alumina(100) (C2/m) with a cesium bromide (110) (Pm-3m) overlayer was studied in ML-r²SCAN+rVV10, where its interface dipole (ID) equals -0.72 eV. Within ML-r²SCAN+rVV10, lanthanum nitride (100) (Fm-3m) with a hafnium(0001) (P63/mmc) overlayer is found to have an interface dipole (ID) of 2.56 eV. Within ML-r²SCAN+rVV10, P21/c Ag2SiS3(001) on Pmc21 ScAlN2(010) [wurtzite (10-10)], fit 2 is found to have an interface dipole (ID) of 1.50 eV. P63/mmc Na3Sb(10-10) on Pbca ZnAs(010) was studied in ML-r²SCAN+rVV10, where its interface dipole (ID) equals -1.74 eV. Within ML-r²SCAN+rVV10, antimony selenide (100) (Pnma) with a lead selenide (100) (Fm-3m) overlayer is found to have an interface dipole (ID) of 0.04 eV. Within ML-r²SCAN+rVV10, calcium hydride (011) (Pnma) with a zinc sulfide (100) (F-43m) overlayer is found to have an interface dipole (ID) of 1.29 eV. Within ML-r²SCAN+rVV10, strontium pyrotantalate (010) (Cmcm) with a Ti2AlN(0001) (P63/mmc) overlayer is found to have an interface dipole (ID) of 1.76 eV. F-43m GaP(110) on Fm-3m LiCl(100) was studied in ML-r²SCAN+rVV10, where its interface dipole (ID) equals 0.72 eV. thallium hexachloroplatinate (110) (Fm-3m) with a GST124(0001) (R-3m) overlayer was studied in ML-r²SCAN+rVV10, where its interface dipole (ID) equals -0.65 eV. R-3 ZnPtF6(01-12) on F-43m AlP(110) was studied in ML-r²SCAN+rVV10, where its interface dipole (ID) equals 1.75 eV. boron carbide (010) (Cm) with a RbHoO2(10-14) (R-3m) overlayer was studied in ML-r²SCAN+rVV10, where its interface dipole (ID) equals -3.42 eV. boron nitride (110) (F-43m) with a thulium oxyiodide (001) (P4/nmm) overlayer was studied in ML-r²SCAN+rVV10, where its interface dipole (ID) equals -0.15 eV. Bi2Al4O9(010) (Pbam) with a scandium dodecaboride (100) (Fm-3m) overlayer was studied in ML-r²SCAN+rVV10, where its interface dipole (ID) equals 1.37 eV. Within ML-r²SCAN+rVV10, CaIn2P2(0001) (P63/mmc) with a zirconium diselenide (0001) (P-3m1) overlayer is found to have an interface dipole (ID) of 1.12 eV. cadmium indium telluride (001) (I-4) with a potassium chloride (110) (Fm-3m) overlayer, coincidence cell 2 was studied in ML-r²SCAN+rVV10, where its interface dipole (ID) equals -1.38 eV. Within ML-r²SCAN+rVV10, hafnium oxide (11-1) (P21/c) with a TiRe(111) (Pm-3m) overlayer is found to have an interface dipole (ID) of 0.32 eV.